| Compound | Space group | System | Theory | Result |
|---|---|---|---|---|
| orthorhombic CaSnO3 | - | - | ML-r²SCAN | isotope-pure κph at room temperature, averaged over directions (BTE, r2SCAN) 7 W/(m K) |
| BaMg2(BS3)2 | P212121 | at 300 K | ML-r²SCAN | phonon thermal conductivity of the isotopically pure crystal 0.8 W/(m K) |
| Eu2SiO4 | P21/c | 300 K | ML-r²SCAN | phonon thermal conductivity of the isotopically pure crystal 1.7 W/(m K) |
| ordered Zn0.5Mg0.5F2 | C2/c | 300 K | ML-r2SCAN+U | phonon thermal conductivity of the isotopically pure crystal 4 W/(m K) |
| MgAl2Si34C36 | Cm | temperature: 300 | ML-r²SCAN | isotope-pure κph at room temperature, averaged over directions (BTE, r2SCAN) 189 W/(m K) |
| Sr2LaSbO6 | P21/c | 300 K | ML-r²SCAN | phonon thermal conductivity of the isotopically pure crystal 2.2 W/(m K) |
| NaLaS2 | R-3m | temperature: 300 | ML-r²SCAN | isotope-pure κph at room temperature, averaged over directions (BTE, r2SCAN) 2.7 W/(m K) |
| NaLiNpS3 | P21/m | at 300 K | ML-r²SCAN | phonon thermal conductivity of the isotopically pure crystal 2.1 W/(m K) |